Estimated by a model fitted to DFT

1. AlO2H(100) on a GaF3(11-20) substrate: surrogate r2SCAN+rVV10 work of separation 1.7 J/m²
2. Cmcm HfGe2(010) on I-42d CaGeN2(001): surrogate r2SCAN+rVV10 (remark: this method failed a lab check: work of separation) work of separation 2.5 J/m²
3. Pbam Pb3O4(110) on C2/m Zn2V2O7(021): surrogate r2SCAN+rVV10 work of separation 0.4 J/m²
4. RuAl(100) on a CaSe(100) substrate: surrogate r2SCAN+rVV10 (remark: this method failed a lab check: work of separation) work of separation 2 J/m²
5. TbZn(110) on a RbHoO2(0001) substrate: surrogate r2SCAN+rVV10 (remark: this method failed a lab check: work of separation) work of separation 0.3 J/m²
6. MnIr(101) on a RuAl(110) substrate: surrogate r2SCAN+rVV10 work of separation 4.4 J/m²
7. Ru(0001) on an Ag2GeO3(010) substrate: surrogate r2SCAN+rVV10 (remark: this method failed a lab check: work of separation) work of separation 2.2 J/m²
8. MgAg(110) on a LiCl(100) substrate: surrogate r2SCAN+rVV10 (remark: this method failed a lab check: work of separation) work of separation 0.3 J/m²
9. Y3Ge4(001) on a rhombohedral InSe(0001) substrate: surrogate r2SCAN+rVV10 (remark: this method failed a lab check: work of separation) work of separation 0.7 J/m²
10. ThSe(100) on an AlTi4N3(0001) substrate: surrogate r2SCAN+rVV10 work of separation 2.4 J/m²
11. tetragonal YSi2(001) on a Dy(10-10) substrate: surrogate r2SCAN+rVV10 work of separation 2.8 J/m²
12. Cd(10-11) on a SrSn(111) substrate: surrogate r2SCAN+rVV10 work of separation 1.2 J/m²
13. ZrSe3(001) on a cubic CdSe(110) substrate: surrogate r2SCAN+rVV10 work of separation 0.2 J/m²
14. MgB2(10-11) on a Mo(110) substrate: surrogate r2SCAN+rVV10 work of separation 4.2 J/m²
15. Co2MnSi(111) on an AgCuS(001) substrate: surrogate r2SCAN+rVV10 (remark: this method failed a lab check: work of separation) work of separation 2.8 J/m²
16. HfMo2(110) on a LaGaO3(100) substrate: surrogate r2SCAN+rVV10 (remark: this method failed a lab check: work of separation) work of separation 3.1 J/m²